Estimated by a model fitted to DFT

cubic SrS(100)/rhombohedral KPrO2(10-14) stack
functional: surrogate r²SCAN+rVV10
work of separation per unit area: 0.4 J m-2

tetragonal Ba2Nb5O9(001)/cubic PbTe(100) stack
functional: surrogate r²SCAN+rVV10
remark: this method failed a lab check: work of separation
work of separation per unit area: 0.8 J m-2

P-6m2 LiPd(10-11) on Pnma BaCu2Se2(001)
functional: surrogate r²SCAN+rVV10
remark: this method failed a lab check: work of separation
work of separation per unit area: 2.2 J m-2

orthorhombic YGe3(001)/face-centered cubic Au(111) stack
functional: surrogate r²SCAN+rVV10
work of separation per unit area: 1.9 J m-2

cubic VH2(111)/cubic LaAlO3(110) stack
functional: surrogate r²SCAN+rVV10
remark: this method failed a lab check: work of separation
work of separation per unit area: 1.2 J m-2

Cmcm YSi(010) on P-1 CaGe2O5(100)
functional: surrogate r²SCAN+rVV10
remark: this method failed a lab check: work of separation
work of separation per unit area: 2.4 J m-2

tetragonal FeNi(100)/orthorhombic GdAlO3(100) stack
functional: surrogate r²SCAN+rVV10
remark: this method failed a lab check: work of separation
work of separation per unit area: 2 J m-2

tetragonal SrTiN2(001)/half-Heusler YPtSb(110) stack
functional: surrogate r²SCAN+rVV10
work of separation per unit area: 0.9 J m-2